Q: What does ML-HSE06 + SOC give for the In0.3125Ga0.6875Sb/Al0.9375Ga0.0625Sb interface, (001) orientation, at the in-plane lattice constant of GaSb?
A: The estimated band gap E_g of In0.3125Ga0.6875Sb is 0.37 eV.

Task: estimate the ML-HSE06 + SOC result for the Al0.3125Ga0.6875As0.5Sb0.5/Al0.375Ga0.625As0.375Sb0.625 interface, (001) orientation, at the in-plane lattice constant of GaSb.
Answer: estimated band gap E_g of Al0.3125Ga0.6875As0.5Sb0.5 0.6 eV

Q: What does ML-HSE06 + SOC give for the GaAs/In0.375Ga0.625As0.25P0.75 interface, (110) orientation, at the in-plane lattice constant of GaAs?
A: The estimated band gap E_g of GaAs is 1.3 eV.

Q: What does ML-HSE06 + SOC give for AlAs0.5Sb0.5/In0.625Al0.375As on GaSb(001)?
A: The estimated band gap E_g of AlAs0.5Sb0.5 is 1.3 eV.

Task: estimate the ML-HSE06 + SOC result for the In0.3125Al0.6875As0.4375Sb0.5625/In0.5Ga0.5P0.75Sb0.25 interface, (110) orientation, at the in-plane lattice constant of InP.
Answer: estimated band gap E_g of In0.3125Al0.6875As0.4375Sb0.5625 1.1 eV

Task: estimate the ML-HSE06 + SOC result for the In0.8125Ga0.1875As0.5625P0.4375/In0.75Al0.25P interface, (001) orientation, at the in-plane lattice constant of AlAs0.625P0.375.
Answer: estimated band gap E_g of In0.8125Ga0.1875As0.5625P0.4375 0.9 eV

Task: estimate the ML-HSE06 + SOC result for the GaAs0.9375P0.0625/Si0.5Ge0.5 interface, (110) orientation, at the in-plane lattice constant of GaAs.
Answer: estimated band gap E_g of GaAs0.9375P0.0625 1.3 eV

Q: What does ML-HSE06 + SOC give for the Al0.1875Ga0.8125As/ZnS0.3125Se0.5Te0.1875 interface, (001) orientation, at the in-plane lattice constant of Al0.8125Ga0.1875As?
A: The estimated band gap E_g of Al0.1875Ga0.8125As is 1.5 eV.